Estimates, from a fitted model

KTi3Si2SbS12 has a room-temperature ML-estimated band gap of 1.64 electronvolts.
It is well established that the ML-estimated energy gap of RbTa3(ReO6)2 is 1.38 eV.
As a reference point, Na2Sr0.6Ca0.4SnS4 has an ML-estimated band gap of 3.0 electron-volts.
entry: Hf0.5Ti1.5O4 | ML-estimated band gap | 3.00 electron-volts